F7PSn [P2_13, #198] by ML-r²SCAN → shear modulus G 6.7 GPa
Ba3Ga3Sn2SbO14 [P321] by ML-r²SCAN → shear modulus G 45.6 GPa